README: all listed values are machine-learned estimates of what the stated method would give and should not be cited as calculations or measurements. Some random noise has been added.

Applied to a complex of S at the Se position and Nb at the W position in 2H-WSe2, ML-HSE06 gives the binding energy for neutral defects (isolated defects minus complex) as about 0.3 eV.
We report the ML-HSE06 pairing energy (energy released on pairing) for neutral pair from neutral constituents for the Y–Ni complex (Y_Sr–Ni_Sr) in antiferrodistortive strontium titanate as 0.2 eV.
ML-HSE06 predicts the E<sub>b</sub> (neutral defects, positive means attraction) for a vacancy of O next to Zr on Sc's site in cubic Sc2O3 (Ia-3) to be about -0.5 eV.
If ML-HSE06 is used for Si on Ga's site next to interstitial Ta in wurtzite GaN (P63mc), the resulting binding energy of the complex (neutral defects, positive if bound) is about 0.22 eV.
If you need the binding energy Eb (positive = bound) for neutral defects for a palladium–nitrogen defect pair (Pd_i–N_i) in zinc-blende ZnS, ML-HSE06 gives 2.3 eV.
We consider Y on Sn's site next to interstitial Ag in rutile SnO2 (P42/mnm), for which the ML-HSE06 association energy (neutral defects, positive if bound) is 3.19 eV.
The ML-HSE06 number for the pairing energy for neutral defects (positive = bound) of the Zr-Ta pair (Zr_i–Ta_Ga) in gallium nitride (GaN) is -0.8 eV.
At the ML-HSE06 level, the binding energy E_b (positive if bound) for neutral defects for a magnesium–ruthenium defect pair (Mg_{Ca}–Ru_{Ca}) in calcium difluoride (#225) is 1.17 eV.
The binding energy of the complex for neutral defects (isolated defects minus complex) for a complex of a C-for-O substitution and a vanadium-for-Mg substitution in MgO (No. 225), according to ML-HSE06, is about 6.9 eV.
Turning to the first-neighbour pair formed by the Nb_Mo substitutional defect and the barium-on-Mo substitution in ML MoS2, the ML-HSE06 pair binding energy (energy of the isolated neutral defects minus that of the neutral pair) amounts to 0.2 eV.
The entry for a complex of an O interstitial and a vanadium-for-Ge substitution in rutile GeO2 (No. 136) records the ML-HSE06 pairing energy (neutral defects, positive means attraction) as 2.42 eV.
For a sulfur-on-carbon substitution paired with vanadium in an interstitial position in 3C-silicon carbide, ML-HSE06 gives the binding energy (positive if they attract) (between neutral defects) as about 0.4 eV.
The ML-HSE06 result for the pair binding energy of one phosphorus atom in place of a host Se atom with the palladium adatom as its nearest neighbour in ML WSe2 (remark: all defects neutral) is 2.3 eV.
For a defect pair of sodium in an interstitial position and a calcium substitutional on gallium in gallium antimonide-I, the ML-HSE06 E_b (neutral pair from neutral constituents, positive = bound) is 1.7 eV.
